formula; theory; remark; electron barrier [eV]
interface between a-Ta0.7La0.3O1.34N0.57 and GaN; ML-r²SCAN with hybrid band edges; "a learned potential made the glass; this method failed a lab check"; 0.88
interface between a-Al0.9Mg0.1O1.45 and 4H-SiC; ML-r²SCAN with hybrid band edges; "a learned potential made the glass; this method failed a lab check"; 0.89
interface between a-Sc0.9Hf0.1O1.55 and GaN; ML-r²SCAN with hybrid band edges; "a learned potential made the glass; this method failed a lab check"; 1.70
interface between a-Ba0.6Ta0.4O1.6 and GaN; ML-r²SCAN with hybrid band edges; "a learned potential made the glass; this method failed a lab check"; 1.78